Calculated results with some random noise added

Q: What does approximate HSE06 give for the Zr_In-V_In pair in bixbyite In2O3?
A: The neutral binding energy is 1.41 eV.

Task: estimate the approximate HSE06 result for substitutional C on the O sublattice beside an Al_Ga substitution in β-Ga2O3 (remark: Al_Ga–C_O(+4) has rearranged away from the named sites).
Answer: pair binding energy at total charge +4 -0.53 eV

Task: estimate the approximate HSE06 result for Sn on the Hf sublattice paired with Mg occupying one Hf site at nearest-neighbour distance in monoclinic HfO2 in P21/c.
Answer: binding energy of the complex formed via Mg_Hf(-2) + Sn_Hf(-2) → Mg_Hf–Sn_Hf(-4) -0.21 eV

Q: What does approximate HSE06 give for Ti occupying one Mo site next to the O_S substitutional defect in 2H-MoS2 in P63/mmc?
A: The energy lowering upon pairing, O_S(0) + Ti_Mo(-1) → O_S–Ti_Mo(-1) is 0.1 eV.